Estimates for ideal, clean interfaces

surrogate r2SCAN+rVV10 gives Pnma Ir2Si(010) on Pm-3m RuAl(100) a work of separation per unit area of 5.2 J m⁻².
surrogate r2SCAN+rVV10 gives Ni3S2(21-31)/RbHoSe2(10-14) (remark: this method failed a lab check: work of separation) a work of separation per unit area of 0.7 J m⁻².
surrogate r2SCAN+rVV10 gives Li2Te(110)/Cu2HgGeS4(110) a work of separation per unit area of 0.6 J m⁻².
surrogate r2SCAN+rVV10 predicts that Fm-3m La(100) on I4/mmm La2BiO2(101) has a work of separation per unit area of 2.1 J m⁻².
surrogate r2SCAN+rVV10 gives F-43m InP(110) on R-3m NaTmS2(10-14) a work of separation per unit area of 0.6 J m⁻².
surrogate r2SCAN+rVV10 predicts that MgTa2O6(100)/RbCl(100) has a work of separation per unit area of 0.5 J m⁻².
surrogate r2SCAN+rVV10 gives Ba2NF(10-14)/CaGe2O5(010) a work of separation per unit area of 0.8 J m⁻².
surrogate r2SCAN+rVV10 gives TiAl3(101)/Nb3B4(101) a work of separation per unit area of 4.3 J m⁻².
surrogate r2SCAN+rVV10 predicts that NbSe2(0001)/CoSn(0001) has a work of separation per unit area of 1.6 J m⁻².
surrogate r2SCAN+rVV10 predicts that BaZnO2(01-12)/AgLaOS(001) has a work of separation per unit area of 1 J m⁻².
surrogate r2SCAN+rVV10 gives Li3Sb(100)/tetragonal GeO2(100) a work of separation per unit area of 1.2 J m⁻².
surrogate r2SCAN+rVV10 gives Re(0001)/TaSi2(0001) a work of separation per unit area of 5.7 J m⁻².
surrogate r2SCAN+rVV10 predicts that VTc(110)/SrGa4(101) has a work of separation per unit area of 3.4 J m⁻².
surrogate r2SCAN+rVV10 predicts that Be(0001) bonded to Sr-ended SrVO3(001) (remark: this method has passed no lab check, and failed one on pairs that react) has an interface separation energy of 1.1 J m⁻².
surrogate r2SCAN+rVV10 gives CrB(010)/BaCu2S2(100) (remark: this method failed a lab check: work of separation) a work of separation per unit area of 3 J m⁻².
surrogate r2SCAN+rVV10 predicts that ZnGeN2(100)/CaWO4(101) has a work of separation per unit area of 1.1 J m⁻².
surrogate r2SCAN+rVV10 gives V3B4(110)/LiGa(100) a work of separation per unit area of 2.7 J m⁻².
surrogate r2SCAN+rVV10 gives Nb3Al2C(100)/Ta2Se3(10-1) a work of separation per unit area of 1.4 J m⁻².
surrogate r2SCAN+rVV10 predicts that Ni3Si(110)/LuS(100) has a work of separation per unit area of 2.7 J m⁻².
surrogate r2SCAN+rVV10 predicts that RbI(100)/SiO2(100) (P4_12_12) has a work of separation per unit area of 1.1 J m⁻².
surrogate r2SCAN+rVV10 predicts that R-3m BaTiF6(11-20) on Cmc21 Ag2GeS3(100) has a work of separation per unit area of 0.2 J m⁻².
surrogate r2SCAN+rVV10 gives P-6m2 ZrTe(10-10) on Fm-3m SrS(100) (remark: this method failed a lab check: work of separation) a work of separation per unit area of 0.3 J m⁻².
surrogate r2SCAN+rVV10 predicts that TaB2(10-12)/TiRu(110) has a work of separation per unit area of 4.5 J m⁻².
surrogate r2SCAN+rVV10 predicts that Nb(100)/LaOCl(001) (remark: this method failed a lab check: work of separation) has a work of separation per unit area of 0.8 J m⁻².
surrogate r2SCAN+rVV10 gives LaZn5(11-21)/Cu3Al(100) a work of separation per unit area of 2.8 J m⁻².
surrogate r2SCAN+rVV10 gives Ru5Si3(100)/As2Te3(100) (remark: this method failed a lab check: work of separation) a work of separation per unit area of 2.8 J m⁻².
surrogate r2SCAN+rVV10 gives orthorhombic BaTiO3(100)/InS(100) a work of separation per unit area of 0.6 J m⁻².
surrogate r2SCAN+rVV10 predicts that Pm-3m BaNbO3(111) on R-3c Cr2O3(0001) (remark: this method failed a lab check: work of separation) has a work of separation per unit area of 3.2 J m⁻².
surrogate r2SCAN+rVV10 predicts that V3B4(110)/NiSi(001) has a work of separation per unit area of 3.3 J m⁻².
surrogate r2SCAN+rVV10 gives Fm-3m Co2FeSi(111) on P6322 Ni3N(0001) a work of separation per unit area of 4.6 J m⁻².
surrogate r2SCAN+rVV10 predicts that Rh(110)/Cu2GeSe3(010) (remark: this method failed a lab check: work of separation) has a work of separation per unit area of 3 J m⁻².
surrogate r2SCAN+rVV10 gives In(101) bonded to NaCl(001) (remark: this method failed a lab check: a work of adhesion's change between two substrates) an interface separation energy of 0.3 J m⁻².